ML-DFT (r2SCAN) gives CuLa2Zn3 (space group Fmmm) an estimated energy band gap of 0.00 eV.